Surrogate-model predictions

{"formula": "zircon, ZrSiO4", "case": "C at a site normally held by Zr and Fe at a site normally held by Si on neighbouring sites", "xc": "ML-estimated HSE06", "remark": "shallow levels aren't counted", "ε(0/-1) − E_V [eV]": 1.72}
{"formula": "zinc-blende CdTe", "case": "Co on interstitial sites, q = 0", "xc": "ML-estimated HSE06", "diffusion barrier [eV]": 0.35}